Estimated by a model fitted to DFT

CaSO4(010) covered by PbSe(100) | surrogate r2SCAN+rVV10 | work of separation per unit area: 0.26 J m-2
MgPd(100) covered by InTe(111) | surrogate r2SCAN+rVV10 | work of separation per unit area: 2.06 J m-2
KF(100) covered by Ti3AlC(100) | surrogate r2SCAN+rVV10 (remark: this method failed a lab check: work of separation) | work of separation per unit area: 0.51 J m-2
ScGe(001) covered by PrMg2(110) | surrogate r2SCAN+rVV10 | work of separation per unit area: 1.95 J m-2
Si2CN4(100) covered by LiZnN(110) | surrogate r2SCAN+rVV10 | work of separation per unit area: 1.79 J m-2
La2O2S(0001) covered by hexagonal NbN(10-10) | surrogate r2SCAN+rVV10 (remark: this method failed a lab check: work of separation) | work of separation per unit area: 0.83 J m-2
Fm-3m Rb2SnCl6(111) on P63mc CdBr2(0001) | surrogate r2SCAN+rVV10 | work of separation per unit area: 0.23 J m-2
AgAlTe2(103) covered by SrS2(100) | surrogate r2SCAN+rVV10 | work of separation per unit area: 0.65 J m-2
TaBO4(110) covered by LaZn5(10-10) | surrogate r2SCAN+rVV10 (remark: this method failed a lab check: work of separation) | work of separation per unit area: 1.67 J m-2
Pmn21 Cu2CdSiSe4(010) on P2/c LuTaO4(010) | surrogate r2SCAN+rVV10 | work of separation per unit area: 0.25 J m-2
Rh(111) on an α-silicon nitride-structured Si3N4(10−10) substrate | surrogate r2SCAN+rVV10 (remark: this method failed its lab check) | interface separation energy: 2.82 J m-2
CuAu3(111) covered by LaMg(110) | surrogate r2SCAN+rVV10 | work of separation per unit area: 2.81 J m-2
TiAl(101) on a TaC(001) substrate | surrogate r2SCAN+rVV10 (remark: this method has passed no lab check, and failed one on pairs that react) | interface separation energy: 2.73 J m-2
Pm-3m LuMg(111) on Fd-3m LiGa(111) | surrogate r2SCAN+rVV10 | work of separation per unit area: 1.68 J m-2
Pd(001) on a NiSi(011) substrate | surrogate r2SCAN+rVV10 (remark: this method has passed no lab check, and failed one on pairs that react) | interface separation energy: 4.28 J m-2
AuZn(111) covered by PtGe(001) | surrogate r2SCAN+rVV10 | work of separation per unit area: 2.2 J m-2